Estimates, from a fitted model

Columns: ML-estimated formation enthalpy [eV/atom]; ML-estimated incompressibility [GPa]
cubic Cd13 Te3 (Fd-3m, No. 227) is -0.14 42
orthorhombic Na2 Se5 (P212121, No. 19) is -0.54 17
Sb1.03As0.97 is -0.06 45
NaTlH4 is 0.00 13
Cu2 Pd3 Pt2 Zr2 is -0.71 180
As2 Be3 is -0.28 80
Bi1 Ni3 is -0.02 140
O19 P6 Sr6 is -3.1 71
H2 Mo1 is 0.01 180
F2 K1 is -2.0 24
Ni0.09Ca0.91O is -3.1 120
Fe3In (Pm-3m) is 0.06 120
ZnGeF6 is -2.7 26
PrOF is -4.2 120
Re0.55W0.45O3 is -1.8 170
Cu1 Sc1 Te2 is -0.9 47
Cs1 O3 Ta1 is -2.9 65
MnAs2 is -0.27 68
Ag1 S2 Sm1 is -1.5 65
O1 Si5 is -0.51 90
rhombohedral Ti0.64V1.36O3 (R-3c, No. 167) is -2.8 180
Ag1 Co2 O4 is -1.0 160
Co5 Si7 is -0.39 180
Cu1 Ge2 Mg1 is -0.13 75
tetragonal Al1 Ce2 (I4/mcm, No. 140) is -0.31 38
Ba2 C1 is -0.02 20
N6 Ni2 is 0.50 78
K4 O5 S1 is -2.0 35
MgGa2S6 (P21/c) is -0.9 44
Bi25 O39 Sc1 is -1.3 60
O7 Pb2 Sm2 is -2.3 160
Ca7 Pt3 is -0.70 42